# A fitted model's guesses for known or invented materials

We ran ML-r²SCAN on Mg$_6$PdSb$_2$ (space group P-62m, No. 189) and found that its bulk modulus is 54 GPa.
We ran ML-r²SCAN on DyO$_2$Rb (space group R-3m, No. 166) and found that its electron effective mass is 0.58 m_e.